# Values estimated by a neural network for known or invented materials (not calculations)

rhombohedral NiGaF6 [R-3], (11-20)-oriented surface, from the bulk band edges | ML-r²SCAN | VBM depth below vacuum: 10.12 eV
perovskite LuNdO3, (001)-oriented surface, from the bulk band edges | ML-HSE06 (remark: 4f levels left out) | VBM depth below vacuum: 6.06 eV
monoclinic Mg5CoO6 [C2/m], (111)-oriented surface, from the bulk band edges | ML-r2SCAN+U | VBM depth below vacuum: 4.85 eV
Rb2LiAcBr6 [Fm-3m], (110) surface, from the bulk band edges | ML-r2SCAN+rVV10 | VBM depth below vacuum: 7.20 eV
orthorhombic WGeO5 [Pmma], (001)-oriented surface, from the bulk band edges | ML-HSE06 | VBM depth below vacuum: 9.47 eV
orthorhombic SrCrF5 [P2_12_12_1], (110)-oriented surface, from the bulk band edges | ML-r2SCAN+U | VBM depth below vacuum: 7.35 eV
monoclinic FeP2O7 [P2_1], (101)-oriented surface, from the bulk band edges | ML-r2SCAN+U | VBM depth below vacuum: 8.87 eV
orthorhombic NaUO2(AlO3) [Pbcm], (010)-oriented surface, from the bulk band edges | ML-HSE06 | VBM depth below vacuum: 6.93 eV
tetragonal HgAl2Se4 [I-4], (110)-oriented surface, from the bulk band edges | ML-HSE06 | VBM depth below vacuum: 7.04 eV
rhombohedral ordered Cs0.5K0.5Cl [R-3m], (0001)-oriented surface, from the bulk band edges | ML-r2SCAN+rVV10 | VBM depth below vacuum: 5.66 eV
Er2Si4CN6 [P21/c], (010) surface, from the bulk band edges | ML-HSE06 (remark: 4f levels left out) | VBM depth below vacuum: 4.71 eV
monoclinic Mg4SiN4 [P2_1/c], (10-1)-oriented surface, from the bulk band edges | ML-HSE06 | VBM depth below vacuum: 4.84 eV